Machine-learned estimates follow: all values approximate what the named method would give, and none is a calculation or measurement. Some random noise has been added.

Property: binding energy (energy released on pairing) for neutral defects; system: the Na_Ge-C_Ge associate in Ge; ML-estimated hybrid DFT (HSE06) value: 1.6 eV.
[ML-estimated r²SCAN+rVV10] The relaxed film-substrate work of separation for the niobium(110)/dimolybdenum carbide (111) interface with B at 0.77 monolayer coverage (remark: this method has passed no lab check, and failed one on pairs that react) is 5.00 J m-2.
The complex binding energy for neutral defects (energy released on pairing) that ML-estimated hybrid DFT (HSE06) assigns to a defect pair of interstitial vanadium and a Co substitutional on Hf in monoclinic HfO₂ (P2₁/c) is about 6.45 eV.
As for a Cd–Ti defect pair (Cd_Ga–Ti_i) in zinc blende GaP (No. 216), the binding energy (> 0 is attractive) for neutral defects with ML-estimated hybrid DFT (HSE06) comes out at about 2.23 eV.
Property: binding energy of the complex (neutral defects, > 0 is attractive); system: the (Ca_Zr–Si_O) defect complex in ZrHfO4 (Pc, #7, chemically ordered alloy); ML-estimated hybrid DFT (HSE06) value: 3.4 eV.
With ML-estimated hybrid DFT (HSE06), the binding energy (positive if they attract) (between neutral defects) for Al on Ge's site next to interstitial Cu in diamond-cubic Ge (Fd-3m) is 1.41 eV.
When Ba incorporated on the Al sublattice neighboring Ta at an interstitial site (Ba_Al–Ta_i) in alpha-aluminum oxide is treated with ML-estimated hybrid DFT (HSE06), the E_b (positive means attraction) for neutral defects is 7.0 eV.
The ML-estimated hybrid DFT (HSE06) binding energy (positive if they attract) (between neutral defects) for interstitial Ti next to interstitial Zn in BN (F-43m) is about 2.1 eV.
The binding energy (neutral pair from neutral constituents, positive means attraction) obtained with ML-estimated hybrid DFT (HSE06) for a substitutional silicon impurity at the oxygen site neighboring an interstitial tantalum atom (Si_O–Ta_i) in monoclinic hafnium dioxide (P2_1/c, no. 14) is about 3.02 eV.
According to ML-estimated hybrid DFT (HSE06), the binding energy (positive if they attract) (between neutral defects) for the carbon–silver complex (C_{Si}–Ag_{Si}) in zinc-blende Si₀.₅Ge₀.₅ (F-43m, No. 216, ordered alloy) equals -0.2 eV.
For the relaxed adhesion energy (work per area to split the interface, minimized over which surface keeps the impurity) for copper(111) on zirconium carbide (001) with Cl at 10.5 atoms per nm² between them (remark: not checked against measurements), the ML-estimated DFT (r2SCAN) value is about 0.8 J m-2.
